{"compound": "TaN/ZrO2", "method": "ML-r2SCAN", "remark": "a learned potential made the glass", "unrelaxed work of separation [J/m²]": 3.0}
{"compound": "PtRh on amorphous HfSiO4 with 2 O/nm² between them", "method": "ML-r2SCAN", "remark": "a learned potential made the glass", "unrelaxed work of separation [J/m²]": 1.0}
{"compound": "TaTi/HfO2, interfacial oxygen 7 nm⁻²", "method": "ML-r2SCAN", "remark": "a learned potential made the glass", "unrelaxed work of separation [J/m²]": 3.2}
{"compound": "crystalline V3In/HfSiO4, interfacial oxygen 2 nm⁻²", "method": "ML-r2SCAN", "remark": "a learned potential made the glass", "unrelaxed work of separation [J/m²]": 1.6}
{"compound": "crystalline Zr3TiN4 on amorphous HfSiO4", "method": "ML-r2SCAN", "remark": "a learned potential made the glass", "unrelaxed work of separation [J/m²]": 1.4}
{"compound": "crystalline TaZr on amorphous ZrO2", "method": "ML-r2SCAN", "remark": "a learned potential made the glass", "unrelaxed work of separation [J/m²]": 4.1}
{"compound": "crystalline HfV/SiO2", "method": "ML-r2SCAN", "remark": "a learned potential made the glass", "unrelaxed work of separation [J/m²]": 3.2}
{"compound": "crystalline MoPd/Al2O3", "method": "ML-r2SCAN", "remark": "a learned potential made the glass", "unrelaxed work of separation [J/m²]": 1.8}
{"compound": "SbSi3/HfSiO4", "method": "ML-r2SCAN", "remark": "a learned potential made the glass", "unrelaxed work of separation [J/m²]": 0.8}
{"compound": "Re3Zr/ZrO2", "method": "ML-r2SCAN", "remark": "a learned potential made the glass", "unrelaxed work of separation [J/m²]": 3.6}
{"compound": "Cr3Pd/HfO2", "method": "ML-r2SCAN", "remark": "a learned potential made the glass", "unrelaxed work of separation [J/m²]": 2.3}
{"compound": "Be3Tc/ZrO2", "method": "ML-r2SCAN", "remark": "a learned potential made the glass", "unrelaxed work of separation [J/m²]": 3.4}
{"compound": "Cd3W/SiO2", "method": "ML-r2SCAN", "remark": "a learned potential made the glass", "unrelaxed work of separation [J/m²]": 0.2}
{"compound": "Zn3Co/HfSiO4", "method": "ML-r2SCAN", "remark": "a learned potential made the glass", "unrelaxed work of separation [J/m²]": 0.5}
{"compound": "CaIr on amorphous SiO2", "method": "ML-r2SCAN", "remark": "a learned potential made the glass", "unrelaxed work of separation [J/m²]": 1.9}
{"compound": "Nb3Hf/Al2O3, interfacial oxygen 4.5 nm⁻²", "method": "ML-r2SCAN", "remark": "a learned potential made the glass", "unrelaxed work of separation [J/m²]": 2.6}
{"compound": "AgNb/HfO2, interfacial oxygen 4.5 nm⁻²", "method": "ML-r2SCAN", "remark": "a learned potential made the glass", "unrelaxed work of separation [J/m²]": 2.7}
{"compound": "crystalline HfAgN2/HfSiO4", "method": "ML-r2SCAN", "remark": "a learned potential made the glass", "unrelaxed work of separation [J/m²]": 1.5}
{"compound": "Nb3Si/Al2O3", "method": "ML-r2SCAN", "remark": "a learned potential made the glass", "unrelaxed work of separation [J/m²]": 1.9}
{"compound": "Ba3Ti/ZrO2", "method": "ML-r2SCAN", "remark": "a learned potential made the glass", "unrelaxed work of separation [J/m²]": 3.2}
{"compound": "largely disordered NiZr on amorphous SiO2", "method": "ML-r2SCAN", "remark": "a learned potential made the glass", "unrelaxed work of separation [J/m²]": 3.0}
{"compound": "Al3Pd on amorphous HfO2 with 2 O/nm² between them", "method": "ML-r2SCAN", "remark": "a learned potential made the glass", "unrelaxed work of separation [J/m²]": 2.7}
{"compound": "crystalline OsC/ZrO2", "method": "ML-r2SCAN", "remark": "a learned potential made the glass", "unrelaxed work of separation [J/m²]": 1.8}
{"compound": "crystalline Zr3TaN4 on amorphous ZrO2", "method": "ML-r2SCAN", "remark": "a learned potential made the glass", "unrelaxed work of separation [J/m²]": 2.0}
{"compound": "CaMo on amorphous SiO2", "method": "ML-r2SCAN", "remark": "a learned potential made the glass", "unrelaxed work of separation [J/m²]": 2.6}
{"compound": "largely disordered Ag3Sn on amorphous HfO2 with 4.5 O/nm² between them", "method": "ML-r2SCAN", "remark": "a learned potential made the glass", "unrelaxed work of separation [J/m²]": 2.9}
{"compound": "crystalline Mo3WN4/ZrO2, interfacial oxygen 2 nm⁻²", "method": "ML-r2SCAN", "remark": "a learned potential made the glass", "unrelaxed work of separation [J/m²]": 3.4}
{"compound": "La3Ru/ZrO2, interfacial oxygen 4.5 nm⁻²", "method": "ML-r2SCAN", "remark": "a learned potential made the glass", "unrelaxed work of separation [J/m²]": 3.9}
{"compound": "In3Cu/HfO2, interfacial oxygen 7 nm⁻²", "method": "ML-r2SCAN", "remark": "a learned potential made the glass", "unrelaxed work of separation [J/m²]": 2.9}
{"compound": "crystalline HfTiC2 on amorphous HfO2 with 2 O/nm² between them", "method": "ML-r2SCAN", "remark": "a learned potential made the glass", "unrelaxed work of separation [J/m²]": 3.9}
{"compound": "crystalline Ag3Pt on amorphous HfSiO4 with 4.5 O/nm² between them", "method": "ML-r2SCAN", "remark": "a learned potential made the glass", "unrelaxed work of separation [J/m²]": 1.7}
{"compound": "Co3W/Al2O3", "method": "ML-r2SCAN", "remark": "a learned potential made the glass", "unrelaxed work of separation [J/m²]": 1.8}